Estimated by a model fitted to DFT

a rhombohedral RbTbS₂(101̄4)/polar orthorhombic ZrO₂(210) stack was studied in ML-estimated r2SCAN+rVV10, where its work of separation equals 1.12 J m-2.

a cubic CdTe(110)/skutterudite CoSb₃(110) stack was studied in ML-estimated r2SCAN+rVV10, where its work of separation equals 0.88 J m-2.

Within ML-estimated r2SCAN+rVV10, a cubic Ti₂C(111)/hexagonal Ho(101̄1) stack is found to have a work of separation of 3.3 J m-2.

Within ML-estimated r2SCAN+rVV10, a NaCl-type NaI(100)/h-YInO₃(101̄0) stack is found to have a work of separation of 0.88 J m-2.

a tetragonal Zr₃Ge(100)/cubic Ir(100) stack was studied in ML-estimated r2SCAN+rVV10, where its work of separation equals 5.59 J m-2.

P-43m Cu3VSe4(110) on Pnma YScO3(100) was studied in ML-estimated r2SCAN+rVV10, where its work of separation equals 1.07 J m-2.

a tetragonal Nb₃B₂(110)/NaCl-type InTe(100) stack was studied in ML-estimated r2SCAN+rVV10, where its work of separation equals 2.52 J m-2.

a rhombohedral MoB₂(011̄2)/hexagonal MgTe(101̄0) stack was studied in ML-estimated r2SCAN+rVV10 (remark: this method failed a lab check: work of separation), where its work of separation equals 1.52 J m-2.

a cubic HoTl(110)/orthorhombic Gd₃GaO₆(110) stack was studied in ML-estimated r2SCAN+rVV10 (remark: this method failed a lab check: work of separation), where its work of separation equals 1.72 J m-2.

Within ML-estimated r2SCAN+rVV10, Pm-3m LaPb3(110) on I4/mmm Ca4Bi2O(001) (remark: this method failed a lab check: work of separation) is found to have a work of separation of 0.78 J m-2.

Within ML-estimated r2SCAN+rVV10, a cubic PbSe(110)/cubic Rb₃AuO(110) stack is found to have a work of separation of 0.8 J m-2.

a MoSi2-type OsAl₂(001)/tetragonal TmOI(001) stack was studied in ML-estimated r2SCAN+rVV10, where its work of separation equals 0.48 J m-2.

CuAu(101) on B-terminated ScB₂(0001) (aluminium diboride structure) was studied in ML-estimated r2SCAN+rVV10 (remark: this method has passed no lab check, and failed one on pairs that react), where its work of separation equals 3.4 J m-2.

a B1 ThSe(100)/tetragonal ZrAl₃(001) stack was studied in ML-estimated r2SCAN+rVV10, where its work of separation equals 2.29 J m-2.

Within ML-estimated r2SCAN+rVV10, a cubic NaCl(110)/cubic Cu₃NbSe₄(110) stack is found to have a work of separation of 0.6 J m-2.

Within ML-estimated r2SCAN+rVV10, a cubic ScS(100)/tetragonal MoSi₂(001) stack is found to have a work of separation of 1.96 J m-2.

Pmmn Ag3Sn(100) on Cmcm TlI(010) was studied in ML-estimated r2SCAN+rVV10 (remark: this method failed a lab check: work of separation), where its work of separation equals 0.52 J m-2.

a β-Ta₂N(101̄0)/orthorhombic RuB₂(001) stack was studied in ML-estimated r2SCAN+rVV10, where its work of separation equals 4.23 J m-2.

a marcasite-type NiSb₂(010)/inverse perovskite K₃AuO(110) stack was studied in ML-estimated r2SCAN+rVV10 (remark: this method failed a lab check: work of separation), where its work of separation equals 0.6 J m-2.

Within ML-estimated r2SCAN+rVV10, a tetragonal InGaSb₂(112) [zincblende (110)]/orthorhombic CaCl₂(110) stack is found to have a work of separation of 0.24 J m-2.

Within ML-estimated r2SCAN+rVV10, a cubic Ir(111)/cubic HfO₂(110) stack (remark: this method failed a lab check: work of separation) is found to have a work of separation of 1.63 J m-2.

Within ML-estimated r2SCAN+rVV10, a cubic LaSe(100)/hexagonal Be(0001) stack is found to have a work of separation of 1.77 J m-2.

a cubic FeCo(110)/hexagonal Nb₃Se₄(112̄0) stack was studied in ML-estimated r2SCAN+rVV10, where its work of separation equals 1.77 J m-2.

a hexagonal AuSn(0001)/cubic Ir₃Ge₇(110) stack was studied in ML-estimated r2SCAN+rVV10, where its work of separation equals 2.06 J m-2.

P-6m2 WN(0001) on Fm-3m PaAs(100) was studied in ML-estimated r2SCAN+rVV10, where its work of separation equals 4.03 J m-2.

Pnma CaSnO3(010) on Pnnm FeAs2(001) was studied in ML-estimated r2SCAN+rVV10, where its work of separation equals 1.93 J m-2.

Within ML-estimated r2SCAN+rVV10, a cubic ZrRh₃(111)/pyrite-type PdSb₂(111) stack is found to have a work of separation of 2.96 J m-2.

Within ML-estimated r2SCAN+rVV10, a cubic HfW₂(110)/cubic Ba₃SnO(100) stack is found to have a work of separation of 2.25 J m-2.

a Cu3Au-type HfIr₃(111)/tetragonal NiF₂(101) stack was studied in ML-estimated r2SCAN+rVV10 (remark: this method failed a lab check: work of separation), where its work of separation equals 1.67 J m-2.

Within ML-estimated r2SCAN+rVV10, a WC-type ZrTe(101̄0)/cubic HoTe(100) stack is found to have a work of separation of 0.67 J m-2.

an orthorhombic Pd₃B(001)/cubic LaPt₂(110) stack was studied in ML-estimated r2SCAN+rVV10, where its work of separation equals 2.94 J m-2.

a CsCl-type VTc(100)/rhombohedral RbSmO₂(0001) stack was studied in ML-estimated r2SCAN+rVV10 (remark: this method failed a lab check: work of separation), where its work of separation equals 0.41 J m-2.